Surrogate-model predictions for known or invented materials (not simulated directly)

compound, space group, case, functional, remark, result
AsGeNi, No. 31, -, ML-DFT (r2SCAN), -, shear elastic modulus 69 GPa
"Pnma Sb2Se3(101) on R-3 MgTiO3(0001), fit 4", -, -, ML-r²SCAN+rVV10, this method failed a lab check, ideal work of separation 0.34 J m⁻²
OSeV, No. 62, (301) facet, ML-DFT (r2SCAN), -, workfunction 5.59 eV
Dy₂Ga₃S₇Zn, No. 19, -, ML-TASK, 4f levels left out, estimated VBM–CBM gap 2.21 eV
Pt₃W, No. 139, (112) facet, ML-DFT (r2SCAN), -, workfunction 5.35 eV
Mg₂O₆PSi, No. 2, -, ML-DD-RSH-CAM with spin-orbit coupling, -, estimated VBM–CBM gap 7.74 eV
Cs3InBi2, Ibam, -, ML-hybrid DFT (HSE06), -, estimated VBM–CBM gap 0.59 eV
zinc aluminate, No. 148, (022̄1) facet, ML-DFT (r2SCAN), -, ionization potential (IP) 6.19 eV
GaAs0.3125P0.6875/In0.0625Ga0.9375As on Al0.5625Ga0.4375As(001), -, -, ML-HSE06 with spin–orbit coupling, this method failed a lab check, valence-band offset (GaAs₀.₃₁₂₅P₀.₆₈₇₅ minus In₀.₀₆₂₅Ga₀.₉₃₇₅As) -0.20 eV
LaMg₄Sr, No. 216, -, ML-DFT (r2SCAN), -, shear elastic modulus 20.5 GPa
FeBr₂ (2L), -, -, ML-r²SCAN+rVV10, this method failed a lab check, W_sep 0.214 J m⁻²
AgGeTe₃Tm, No. 156, -, ML-r²SCAN+rVV10, -, hole effective mass 0.44 m0
Pb(001) on SnO₂(110) (rutile type), -, -, ML-r²SCAN+rVV10, this method failed a lab check, ideal work of separation 1.05 J m⁻²
glassy Co₀.₈₇Al₀.₁₃, -, -, ML-DFT (r2SCAN), a learned potential made the glass, ρ 8.08 g/cc
CuZn(110) on Si₂N₂O(010) (sinoite type), -, -, ML-r²SCAN+rVV10, this method failed a lab check, ideal work of separation 1.70 J m⁻²
InGaZnO₄(112̄0) (R3m) covered by Au(111) (Fm3̄m), -, -, ML-r²SCAN+rVV10, this method failed a lab check, ideal work of separation 0.99 J m⁻²
Ba₂In₃Sb, No. 25, (110) facet, ML-DFT (r2SCAN), -, workfunction 3.26 eV
V2Ga5 on InP(001), -, -, ML-r²SCAN with HSE06 band edges, this method failed a lab check, Schottky barrier height for electrons 0.35 eV
Mn₂O₇Si₂, No. 12, -, ML-r²SCAN+U, -, electron effective mass m* 1.84 m0
Pm-3m BaZrO3(100) on Fm-3m Rb2Te(111), -, -, ML-r²SCAN+rVV10 with HSE06 band edges, -, valence-band offset (BaZrO₃ minus Rb₂Te) -1.93 eV
CaHgMgTe₃, No. 29, -, ML-r²SCAN+rVV10, -, hole effective mass 1.00 m0
Be₂Na₃P₃Zn, No. 189, temperature: 300 K, ML-DFT (r2SCAN), -, phonon thermal conductivity of the isotopically pure crystal 4.4 W/(m K)
Zn4Ga2Te5, C2/c, (110) surface, ML-r²SCAN+rVV10, -, ionization potential (IP) 4.86 eV
O₆PdSY, No. 163, -, ML-DFT (r2SCAN), without LO-TO splitting, highest phonon wavenumber at q = 0 (without LO–TO splitting) 884 1/cm
TiAl(101) on SnO2(110) (rutile structure), -, -, ML-r²SCAN+rVV10 with HSE06 band edges, -, Schottky barrier height for electrons -0.51 eV
CuGaS₂(101) (I4̄2d) covered by HfO₂(101) (P4₂/nmc), -, -, ML-r²SCAN+rVV10, this method failed a lab check, ideal work of separation 0.86 J m⁻²
ZnS(110) (F4̄3m) contacted by NdHg(100) (Pm3̄m), -, -, ML-r²SCAN+rVV10 with HSE06 band edges, this method failed a lab check; 4f levels left out, Schottky barrier height for electrons 0.97 eV
Cl₂Cu₂Lu₂SiTe₂, No. 119, -, ML-hybrid DFT (HSE06), -, estimated VBM–CBM gap 0.84 eV
Ni(001) on LaAlO3(11−20) (rhombohedral perovskite structure), -, -, ML-r²SCAN+rVV10 with HSE06 band edges, -, Schottky barrier height for electrons 1.64 eV
"InSe(0001) (P6₃/mmc) covered by InAs(110) (F4̄3m), lattice match 2", -, -, ML-r²SCAN+rVV10, this method failed a lab check, ideal work of separation 0.22 J m⁻²
"amorphous SiO₂/HfO₂ with a mixed-oxide dipole layer (50% B, 50% La)", -, -, ML-DFT (r2SCAN), a learned potential made the glass; this method failed a lab check; the HfO2 is largely crystalline, threshold voltage shift ΔVth -0.466 V
CoRh3Al4, P4/mmm, (001) surface, ML-DFT (r2SCAN), -, workfunction 4.28 eV